Estimates for ideal, clean interfaces

At the ML-predicted r2SCAN+rVV10 level, the S-ended Ti2SC(0001)/Pb(001) interface (remark: this method has passed no lab check, and failed one on pairs that react) shows a work of separation of 0.95 J/m².
According to ML-predicted r2SCAN+rVV10, an orthorhombic Ti3B4(001)/hexagonal VP(10-10) stack has a work of separation of 3.05 J/m².
According to ML-predicted r2SCAN+rVV10, a hexagonal Co(10-11)/cubic CdSe(110) stack (remark: this method failed a lab check: work of separation) has a work of separation of 1.53 J/m².
At the ML-predicted r2SCAN+rVV10 level, the GaN(10−10)/Pt(111) interface (remark: this method failed its lab check) shows a work of separation of 2.36 J/m².
According to ML-predicted r2SCAN+rVV10, a trigonal PdTe2(0001)/hexagonal Mg(10-10) stack has a work of separation of 1.31 J/m².
According to ML-predicted r2SCAN+rVV10, a cubic YIr2(100)/hexagonal ZnO(10-10) stack (remark: this method failed a lab check: work of separation) has a work of separation of 2.77 J/m².
At the ML-predicted r2SCAN+rVV10 level, a hexagonal YSi2(10-11)/cubic Sr3SnO(100) stack shows a work of separation of 1.29 J/m².
According to ML-predicted r2SCAN+rVV10, a cubic ScS(100)/cubic MgPd(111) stack has a work of separation of 1.84 J/m².
According to ML-predicted r2SCAN+rVV10, a trigonal HfTe2(0001)/monoclinic NbAs2(20-1) stack has a work of separation of 0.45 J/m².
At the ML-predicted r2SCAN+rVV10 level, Im-3m Nb(110) on Fm-3m K2Te(110) (remark: this method failed a lab check: work of separation) shows a work of separation of 0.89 J/m².
At the ML-predicted r2SCAN+rVV10 level, Pm-3n Nb3Au(100) on Fd-3m YNi2(100) shows a work of separation of 4.2 J/m².
At the ML-predicted r2SCAN+rVV10 level, a cubic Co2MnGa(110)/cubic Ir2P(110) stack shows a work of separation of 4.47 J/m².
At the ML-predicted r2SCAN+rVV10 level, a tetragonal CuAlTe2(110)/tetragonal RbN3(112) stack shows a work of separation of 0.26 J/m².
At the ML-predicted r2SCAN+rVV10 level, a trigonal Ni2In3(01-11)/cubic TlCl(110) stack (remark: this method failed a lab check: work of separation) shows a work of separation of 0.57 J/m².
According to ML-predicted r2SCAN+rVV10, Pm-3m ZrRh3(110) on Cmcm HfGe2(010) has a work of separation of 4.7 J/m².
At the ML-predicted r2SCAN+rVV10 level, P42/mnm TaO2(101) on Pca21 HfO2(210) (remark: this method failed a lab check: work of separation) shows a work of separation of 2.3 J/m².
According to ML-predicted r2SCAN+rVV10, a tetragonal Ti2N(111)/cubic Ag(110) stack has a work of separation of 2.55 J/m².
According to ML-predicted r2SCAN+rVV10, a cubic TaC(100)/tetragonal AlGaAs2(100) [zincblende (110)] stack (remark: this method failed a lab check: work of separation) has a work of separation of 1.02 J/m².
According to ML-predicted r2SCAN+rVV10, a rhombohedral Bi(01-12)/orthorhombic Cs2P3(001) stack (remark: this method failed a lab check: work of separation) has a work of separation of 0.25 J/m².
According to ML-predicted r2SCAN+rVV10, I41/amd Sn(110) on I4/mmm Sm2O2Te(103) (remark: this method failed a lab check: work of separation) has a work of separation of 0.7 J/m².
According to ML-predicted r2SCAN+rVV10, P63/mmc Cr2AlC(0001) on P63/mmc Li3P(10-10) (remark: this method failed a lab check: work of separation) has a work of separation of 2 J/m².
At the ML-predicted r2SCAN+rVV10 level, a rhombohedral Ni3C(10-14)/cubic HfC(100) stack shows a work of separation of 3.45 J/m².
At the ML-predicted r2SCAN+rVV10 level, a tetragonal CuAl2(101)/cubic PaN(111) stack shows a work of separation of 3.15 J/m².
According to ML-predicted r2SCAN+rVV10, a cubic Bi2Ir2O7(100)/trigonal Ta2N(10-10) stack has a work of separation of 5.05 J/m².